All results below come from a machine-learned surrogate that estimates what the named method would give; none is a calculation or measurement. Some random noise has been added.

Here the binding energy (cost of moving the two defects far apart, all species neutral) for a complex of the S_i defect and a single N interstitial at nearest-neighbour separation in β-Si3N4 is given by ML-predicted HSE06 as 3.32 eV.
The ML-predicted HSE06 functional places the pair dissociation energy (energy needed to split the neutral pair into isolated neutral defects) for ZnS (F-43m) with Be occupying one Zn site sitting right next to one Pt atom in an interstitial position at 1.3 eV.
When the first-neighbour pair formed by one H atom in an interstitial position and the P-on-O substitution in cuprite Cu2O (remark: all defects neutral) is treated with ML-predicted HSE06, the pairwise binding energy is 1.6 eV.
If ML-predicted HSE06 is used for one Ti atom in place of a host In atom and Ag on the In sublattice on neighbouring sites in zinc-blende InP, the resulting pair binding energy (energy of the isolated neutral defects minus that of the neutral pair) is about 1.2 eV.
With ML-predicted HSE06, the neutral-state binding energy for a single Ga vacancy and the Ca-on-In substitution side by side in InGaZnO4 is about -0.45 eV.
For a defect pair in Sc2O3 with the Zr-on-Sc substitution next to Mo on the Sc sublattice (remark: all defects neutral), ML-predicted HSE06 gives the pairwise binding energy as -0.3 eV.
The short answer is that the ML-predicted HSE06 pair stabilization energy (energy saved by combining two neutral defects into a neutral complex) for a single Fe interstitial as a nearest neighbour of the Cu interstitial in wurtzite BeO is 0.4 eV.
For monolayer MoSe2 with substitutional Cr on the Mo site sitting right next to a single Mn atom replacing Mo, the ML-predicted HSE06 complex binding energy (sum of the two neutral formation energies minus that of the neutral pair) is 0.8 eV.
Here the neutral binding energy (referenced to the two isolated neutral defects, positive if pairing is favoured) for Sr occupying one Ga site paired with Se occupying one P site at nearest-neighbour distance in zinc-blende GaP is given by ML-predicted HSE06 as 2.76 eV.
Entry for rutile GeO2 with substitutional Br on the O site sitting right next to an extra F atom between lattice sites: ML-predicted HSE06 neutral binding energy (referenced to the two isolated neutral defects, positive if pairing is favoured) = 3.06 eV.
The ML-predicted HSE06 pair binding energy (energy of the isolated neutral defects minus that of the neutral pair) for a single Zn interstitial as a nearest neighbour of Fe substituting for Zr in monoclinic ZrO2 is about 5.4 eV.
In ML-predicted HSE06, the neutral-pair binding energy associated with the nearest-neighbour pair of the As-on-Zr substitution and Zn substituting for Zr in ZrO2 is 4.2 eV.
In ML-predicted HSE06, the binding energy (neutral pair relative to its separate neutral parts, positive if bound) associated with one Cu atom in place of a host Te atom directly beside Li occupying one Te site in monolayer MoTe2 is about 0.5 eV.
With the ML-predicted HSE06 functional, the pair dissociation energy (energy needed to split the neutral pair into isolated neutral defects) for a defect pair in monoclinic HfO2 with the P_O substitutional defect next to a single Ag atom replacing Hf works out to about 3.9 eV.
Result for Pt occupying one In site immediately neighbouring one Mn atom in place of a host In atom in bixbyite In2O3, ML-predicted HSE06 level, binding energy (energy released when two neutral defects form a neutral pair): about -0.4 eV.
Based on ML-predicted HSE06, the pair binding strength (energy by which the neutral pair lies below its separate neutral constituents) for BN (F-43m) containing Hf substituting for B and the Zn-on-B substitution as nearest neighbours is estimated at about 4.0 eV.
Evaluating the defect binding energy (pair and separate parts all uncharged, positive means bound) for a single O interstitial immediately neighbouring the Pt-on-Zr substitution in zircon, ZrSiO4 with ML-predicted HSE06 gives 1.20 eV.
With ML-predicted HSE06, the defect-pair binding energy (all species neutral, positive for attraction) for a pair of adjacent defects in zinc-blende ZnTe comprising an interstitial vanadium atom and vanadium at an interstitial site is about 2.3 eV.
